Rough figures, taken from calculations and perturbed at random.

The short answer is that the approximate r2SCAN+rVV10 work of interfacial separation for I4/mmm Gd2BiO2(101) on Pbca HfO2(010) (remark: this method failed a lab check: work of separation) is 1.9 J m⁻².
If approximate r2SCAN+rVV10 is used for a ScAl$_3$N$_4$(010) [wurtzite (11-20)]/CaGeN$_2$(100) junction, the resulting work of interfacial separation is about 1.51 J m⁻².
Using approximate r2SCAN+rVV10, we find that the work of interfacial separation for a Cr$_2$AlC(0001)/bcc W(111) junction is 5.77 J m⁻².
The table lists the approximate r2SCAN+rVV10 work of interfacial separation for Fm-3m HfO2(110) on F-43m InP(110) as about 0.73 J m⁻².
System: Au(111) in contact with YTaO$_4$($\bar{1}$11) (remark: this method failed a lab check: a work of adhesion's change between two substrates); functional: approximate r2SCAN+rVV10; work of separation (WoS): about 0.4 J m⁻².
We report the approximate r2SCAN+rVV10 work of separation (WoS) for Co(0001) in contact with ZrN(001) as 3.18 J m⁻².
For reference, the approximate r2SCAN+rVV10 work of interfacial separation for Pm-3m HoHg(110) on Pm-3m SrHg(100) is 1.75 J m⁻².
Using approximate r2SCAN+rVV10, we find that the work of interfacial separation for Pm-3m YMg(100) on Pm-3m ScF3(100) (remark: this method failed a lab check: work of separation) is about 0.77 J m⁻².
Approximate r2SCAN+rVV10 work of interfacial separation for an IrO$_2$(110)/Ba$_2$OTe(001) junction (remark: this method failed a lab check: work of separation): 0.9 J m⁻².
For Hf(0001) in contact with Ti-terminated Ti$_2$AlC(0001), the work of separation (WoS) at the approximate r2SCAN+rVV10 level of theory is about 4.23 J m⁻².
Approximate r2SCAN+rVV10 predicts the work of interfacial separation for a ZnGa$_2$S$_4$(100)/orthorhombic BiVO$_4$(010) junction to be about 0.42 J m⁻².
The entry for I4mm BaSrTi2O6(100) [perovskite (110)] on Pnnm PtO2(100) records the approximate r2SCAN+rVV10 work of interfacial separation as about 2.15 J m⁻².
